Approximate values from a learned model (not calculations).

We ran ML-r²SCAN and r²SCAN+rVV10 on Co(VO3)2 [C2/m, No. 12] and found that its static dielectric constant is 15.8.

When Rb3HgZn2F9 [P-3m1, No. 164] is calculated with ML-r²SCAN and HSE06, the static dielectric constant is 9.4.

We ran ML-r²SCAN+D4 on Mg6HfV2O10 [P21/m, No. 11] and found that its static dielectric constant is 12.5.

We ran ML-DFT (r2SCAN) on PdSe2O5 [C2/c, No. 15] and found that its static dielectric constant is 7.1.

We ran ML-r²SCAN and r²SCAN+rVV10 on Li2InAlTe4 [Cm, No. 8] and found that its static dielectric constant is 8.9.

When La3InTe6 [P21212, No. 18] is calculated with ML-r²SCAN+rVV10, the static dielectric constant is 21.0.

We ran ML-r²SCAN+U, with HSE06's ε∞ on LiBiO2 [Pna21, No. 33] and found that its static dielectric constant is 12.8.

When CuScW2O8 [C2/c, No. 15] is calculated with ML-DFT (r2SCAN), the static dielectric constant is 20.3.

When BaSnAl2Se6 [P1, No. 1] is calculated with ML-DFT (r2SCAN), the static dielectric constant is 13.5.

When Cs2HgGeTe4 [I-42m, No. 121] is calculated with ML-r²SCANh, the static dielectric constant is 9.9.

When Li8NpO6 [R-3] is calculated with ML-r²SCANh, the static dielectric constant is 10.8.

When BaAgBiSe3 [P21/m, No. 11] is calculated with ML-r²SCAN and r²SCAN+rVV10, the static dielectric constant is 31.5.

We ran ML-hybrid DFT (HSE06) on SrLa2ZrO6 [P21/c, No. 14] and found that its static dielectric constant is 31.9.

We ran ML-r²SCAN and HSE06 on Ba2LuPaO6 [Fm-3m, No. 225] and found that its static dielectric constant is 26.4.

We ran ML-r²SCAN and HSE06 on CrSiO3 [C2/c, No. 15] and found that its static dielectric constant is 6.7.

We ran ML-DFT (r2SCAN) on Cu3ScTe3 [P2, No. 3] and found that its static dielectric constant is 19.3.